Estimated by a model fitted to DFT

According to surrogate r2SCAN+rVV10, a film of Co2MnGa(100) on SrMg(100) has a work of separation of 3.02 J/m2.
According to surrogate r2SCAN+rVV10, a film of ThIr5(10-10) on ZrSi(010) has a work of separation of 4.21 J/m2.
At the surrogate r2SCAN+rVV10 level, the ReO3(110) (rhenium trioxide structure)–Ti(0001) interface (remark: this method has passed no lab check, and failed one on pairs that react) shows a work of separation of 5.16 J/m2.
At the surrogate r2SCAN+rVV10 level, R-3 Pd20Te7(11-20) on I4/mcm Nb5Ge3(211) shows a work of separation of 3.43 J/m2.
At the surrogate r2SCAN+rVV10 level, a film of Rh(111) on rhombohedral Al2O3(01-12) (remark: this method failed a lab check: work of separation) shows a work of separation of 1.72 J/m2.
At the surrogate r2SCAN+rVV10 level, a film of Ag(110) on SiO2(001) [I-42d] (remark: this method failed a lab check: work of separation) shows a work of separation of 1.21 J/m2.
According to surrogate r2SCAN+rVV10, a film of Nb2AlC(0001) on Y2C(0001) has a work of separation of 3.07 J/m2.
At the surrogate r2SCAN+rVV10 level, Pbam Ti9Se2(010) on I4/mcm W5Si3(100) shows a work of separation of 2.35 J/m2.